A fitted model's guesses for real and hypothetical materials.

| Compound | Symmetry | Case | Functional | Result |
|---|---|---|---|---|
| ordered Ga0.2Al0.8N | #47 | neutral vacancy on the N sublattice (V_{N}), nitrogen chemical potential at its upper limit | ML-DFT (r2SCAN) | E_f 4.3 eV |
| Rh | - | single germanium impurity atom | ML-DFT (r2SCAN) | solution energy relative to the elemental solute -0.8 eV |